Learned estimates of DFT results for materials that may not exist (not calculations).

## Mg3NiAu3 (C2/m)
ML-r²SCAN results
cohesive energy (E_coh): 3.26 eV per atom

## Mn₃NiN₄ (I4̄2m)
ML-r²SCAN results
interband imaginary permittivity ε″ at 1.5 eV: 20.4

## Rb₂Te(IO₃)₆ (R3̄), T = 300 K
ML-r²SCAN results
κ-weighted median phonon relaxation time: 7.5 ps

## LaTaON2 (Fmmm), (010) surface, from the bulk band edges
ML-HSE results
electron affinity: 2.89 eV

## Ca(OH)F (P3̄m1)
ML-HSE results
predicted minimum direct band gap: 7.02 eV

## AgMg (110) bonded to rutile-structured GeO₂ (101)
ML-r2SCAN+rVV10 results
remark: this method failed a lab check
Young contact angle θY: 19 degrees

## Ta₂VO₇ (C2/c)
ML-r2SCAN+U results
first-moment Debye temperature: 746 K

## Sr₃Pd₂Au (Cmmm)
ML-r²SCAN results
CIELAB lightness L*: 80.3

## SrTa6Bi4Ir7 (Cm)
ML-r2SCAN+rVV10 results
interband imaginary permittivity ε″ at 5 eV: 14.0

## Hf₄FeNi₃As₈O₃₂ (I4̄m2)
ML-r2SCAN+U results
maximum sphere-projected spin moment: 3.64 μB

## Sc2Pt3ZnGa4 (P-4m2)
ML-r²SCAN results
optical dielectric constant (real part, 633 nm): -6.5

## praseodymium metaphosphate (PrP₃O₉) (C222₁)
ML-r²SCAN results
band center of the strongest IR absorption: 1096 cm⁻¹

## AlInTe₅ (Cc)
ML-r2SCAN+rVV10 results
lattice vibrational free energy at 200 K: -16.9 meV/atom

## V₂TcPtN (P4/mmm)
ML-r²SCAN results
reflectance at 633 nm: 62.2 %

## ZrHfS₄ (Cmm2), neutral hafnium vacancy, in the hafnium-rich limit
ML-r2SCAN+rVV10 results
change in net magnetic moment: 0.00 μB

## LaCu₂Ni₂TeF₁₅ (P2₁/c)
ML-r2SCAN + spin-orbit coupling results
CB spin splitting: 0.0 meV